1. monoclinic CaZn₁₅S₁₆ (space group Pm, #6): ML-r2SCAN and r2SCAN+rVV10 ε(0) 8.7
2. YSn₃/GaN(101̄0) interface: ML-r2SCAN with HSE06 band edges (remark: this method failed a lab check) Ec − EF at the interface 0.83 eV
3. crystalline W3ScN4 on amorphous HfO2: ML-r2SCAN (remark: a learned potential made the glass; this method failed a lab check) effective workfunction Φ_eff 4.09 eV
4. interface between Rh(111) and YAlO₃(100): ML-r2SCAN+rVV10 with HSE06 band edges Ec − EF at the interface 3.70 eV